Rough figures, taken from calculations and perturbed at random.

Going by approximate DFT-HSE06, the transition level above valence band (-1/-2) for a vacancy of Ge next to interstitial O in zinc-blende SiGe (F-43m, an ordered alloy) (remark: the host may rearrange around v_Ge–O_i(-1); v_Ge–O_i(-2) can rearrange into a lower defect; the host may rearrange around v_Ge–O_i(-2); v_Ge–O_i can rearrange into a lower defect) should be 1.09 eV.
For the transition level above valence band (+1/0) for a lanthanum–zirconium defect pair (La_Al–Zr_Al) in corundum (Al2O3), the approximate DFT-r2SCAN value is 5.7 eV.
What does approximate DFT-r2SCAN give for the transition level above valence band (-2/-3) of a beryllium–lithium defect pair (Be_Ga–Li_Ga) in wurtzite GaN (P63mc, No. 186)? about 1.42 eV.
The approximate DFT-r2SCAN transition level above valence band (+2/0) for a sulfur–tin defect pair (S_O–Sn_Hf) in monoclinic HfO2 (P21/c, No. 14) (remark: a level of S_O–Sn_Hf may be missing) is about 0.70 eV.
Within the approximate PBE0 approximation, the transition level above valence band (+2/0) for Hf on Al's site next to interstitial H in wurtzite AlN (P63mc) takes the value about 2.6 eV.
Entry for a silicon–silicon defect pair (Si_Sc–Si_Sc) in cubic Sc2O3 (Ia-3, No. 206): approximate PBE0 transition level above valence band (0/-2) = about 5.2 eV.
Estimated transition level above valence band (-1/-3) for an aluminum–calcium defect pair (Al_Zr–Ca_Zr) in monoclinic ZrO2 (remark: the host may rearrange around Al_Zr–Ca_Zr(-1)) (approximate DFT-r2SCAN): about 0.83 eV.
For reference, the approximate DFT-HSE06 transition level above valence band (-1/-2) for Al on Sn's site next to Zn on Sn's site in rutile SnO2 (P42/mnm) (remark: the host may rearrange around Al_Sn–Zn_Sn(-1)) is about 1.8 eV.
Within the approximate DFT-HSE06 approximation, the transition level above valence band (0/-1) for a calcium atom occupying a gallium lattice site (Ca_Ga) in β-Ga2O3 (C2/m, No. 12) takes the value about 0.95 eV.
Based on approximate DFT-r2SCAN, the transition level above valence band (-1/-2) for a vacancy of O next to interstitial H in monoclinic ZrO2 (P21/c) is estimated at 4.76 eV.
Based on approximate PBE0, the transition level above valence band (+1/0) for a gallium–hydrogen defect pair (Ga_Sn–H_i) in cassiterite (SnO2) is estimated at about 0.4 eV.
Question: For S on O's site next to Zn on Ga's site in beta-Ga2O3 (C2/m), what is the transition level above valence band (+1/-1) in approximate DFT-HSE06? Answer: 1.48 eV.
Note that the approximate DFT-r2SCAN transition level above valence band (+3/+1) for a fluorine–vacancy defect pair (F_O–V_O) in alpha-quartz SiO2 (P3221, No. 154) (remark: F_O–v_O(+3) may not be converged) is about 0.8 eV.
System: a carbon–vacancy defect pair (C_O–V_O) in ordered Hf0.5Zr0.5O2 (Pc, No. 7, ordered alloy phase); functional: approximate PBE0; transition level above valence band (-2/-4): 5.56 eV.
The short answer is that the approximate DFT-r2SCAN transition level above valence band (+2/0) for a nitrogen–strontium defect pair (N_O–Sr_Hf) in monoclinic HfO2 (remark: N_O–Sr_Hf(0) has rearranged away from the named sites; the host may rearrange around N_O–Sr_Hf(0)) is 0.90 eV.
The approximate DFT-HSE06 data give the transition level above valence band (+4/+2) for C on O's site next to C on O's site in monoclinic HfO2 (P21/c) (remark: C_O–C_O(+4) has rearranged away from the named sites; a level of C_O–C_O may be missing) as 1.86 eV.
